At the ML-r²SCAN+rVV10 with HSE06 band edges level, a Sb-for-Te substitution in Rb2Te3 (rubidium telluride) (Cmc21) (growth conditions most conducive to defect formation) (remark: further charges may be stable) shows a defect formation energy of the 0 charge state for EF at the valence band edge of 0.54 eV.
According to ML-r²SCAN with HSE06 band edges, Si vacancy in BeSiO3 (R-3m) (in the growth that favours it most) (remark: further charges may be stable) has a defect formation energy of the 0 charge state for EF at the valence band edge of 7.55 eV.
According to ML-r²SCAN+rVV10 with HSE06 band edges, an Al-for-Sn substitution in MgBeSn2As4 (magnesium beryllium tin arsenide) (I-4) (growth conditions most conducive to defect formation) (remark: further charges may be stable) has a defect formation energy of the 0 charge state for EF at the valence band edge of 0.80 eV.
According to ML-r²SCAN+rVV10 with HSE06 band edges, a Se vacancy in K2GaAlSe4 (potassium gallium aluminum selenide) (I-4) (growth conditions most conducive to defect formation) (remark: further charges may be stable) has a defect formation energy of the 0 charge state for EF at the valence band edge of 1.64 eV.
According to ML-r²SCAN+rVV10 with HSE06 band edges, N on O's site in O (P3121) (in the growth that favours it most) (remark: further charges may be stable) has a defect formation energy of the 0 charge state for EF at the valence band edge of 2.94 eV.
At the ML-r²SCAN with HSE06 band edges level, a Mg-for-Sc substitution in Ba2Sc2(B2O5)(BO3)2 (C2/c) (growth conditions most conducive to defect formation) (remark: further charges may be stable) shows a defect formation energy of the 0 charge state for EF at the valence band edge of 1.35 eV.
At the ML-r²SCAN with HSE06 band edges level, a Ca-for-Y substitution in YN (yttrium nitride) (Fm-3m) (growth conditions most conducive to defect formation) (remark: further charges may be stable) shows a defect formation energy of the 0 charge state for EF at the valence band edge of 1.26 eV.
At the ML-r²SCAN with HSE06 band edges level, a Bi vacancy in Bi6Ti3SeO18 (P1) (growth conditions most conducive to defect formation) (remark: further charges may be stable) shows a defect formation energy of the 0 charge state for EF at the valence band edge of 4.39 eV.
According to ML-r²SCAN with HSE06 band edges, a Cl-for-O substitution in Ba2HfO4 (barium hafnium oxide) (I4/mmm) (growth conditions most conducive to defect formation) (remark: further charges may be stable) has a defect formation energy of the 0 charge state for EF at the valence band edge of 2.57 eV.
According to ML-r²SCAN+rVV10 with HSE06 band edges, a S vacancy in AgInGeS4 (I-4) (growth conditions most conducive to defect formation) (remark: further charges may be stable) has a defect formation energy of the 0 charge state for EF at the valence band edge of 1.31 eV.
According to ML-r²SCAN+rVV10 with HSE06 band edges, interstitial H in InGa2Te3 (C2/m) (in the growth that favours it most) (remark: further charges may be stable) has a defect formation energy of the 0 charge state for EF at the valence band edge of 1.95 eV.
At the ML-r²SCAN with HSE06 band edges level, a La-for-Ca substitution in Ca3MgO4 (calcium magnesium oxide) (Cmmm) (growth conditions most conducive to defect formation) (remark: further charges may be stable) shows a defect formation energy of the 0 charge state for EF at the valence band edge of 1.96 eV.
At the ML-r²SCAN with HSE06 band edges level, a Cu vacancy in Cu3TaSe3O (Cm) (growth conditions most conducive to defect formation) (remark: further charges may be stable) shows a defect formation energy of the 0 charge state for EF at the valence band edge of 0.90 eV.
According to ML-r²SCAN with HSE06 band edges, Ge on Tl's site in KTlO2 (R-3m) (in the growth that favours it most) (remark: further charges may be stable) has a defect formation energy of the 0 charge state for EF at the valence band edge of 1.20 eV.
According to ML-r²SCAN+rVV10 with HSE06 band edges, a Sn vacancy in Sn4Se3S (P-1) (growth conditions most conducive to defect formation) (remark: further charges may be stable) has a defect formation energy of the 0 charge state for EF at the valence band edge of 1.53 eV.
According to ML-r²SCAN with HSE06 band edges, an interstitial H atom in PtS (platinum(II) sulfide) (P42/m) (growth conditions most conducive to defect formation) (remark: further charges may be stable) has a defect formation energy of the 0 charge state for EF at the valence band edge of 1.28 eV.